Neural-network predictions for materials that may not exist (not simulated directly)

We ran ML-r2SCAN on La2RuIr3Sc4 (Fmmm) and found that its imaginary part of the interband dielectric function at 0.75 eV is 38.4.

When NiPdAg (Cmcm) is calculated with ML-r2SCAN, the imaginary part of the interband dielectric function at 0.75 eV is 49.3.

We ran ML-r2SCAN on monoclinic BaCu3Sr9 (C2/m) and found that its imaginary part of the interband dielectric function at 0.75 eV is 41.4.

When tetragonal HfNb (P4/nmm) is calculated with ML-r2SCAN, the imaginary part of the interband dielectric function at 0.75 eV is 56.

When BaSrAg5Al5 (Amm2) is calculated with ML-r2SCAN, the imaginary part of the interband dielectric function at 0.75 eV is 39.2.

We ran ML-r2SCAN on orthorhombic Pd3NiGa2 (Cmmm) and found that its imaginary part of the interband dielectric function at 0.75 eV is 49.9.

We ran ML-r2SCAN on NbPtGa (P-6m2) and found that its imaginary part of the interband dielectric function at 0.75 eV is 25.2.

When tetragonal Zn3BiSb10 (I-42m) is calculated with ML-r2SCAN+rVV10, the imaginary part of the interband dielectric function at 0.75 eV is 28.2.